Estimates, from a fitted model

Table. ML-estimated refractive index.
AlSbO₃ (space group R3̄c, rhombohedral), 2.05